Estimates for ideal, clean interfaces

{"formula": "P63/mmc MoTe2(0001) on P-3m1 CaCd2P2(0001)", "xc": "ML-predicted r2SCAN+rVV10", "interface separation energy [J m⁻²]": 0.47}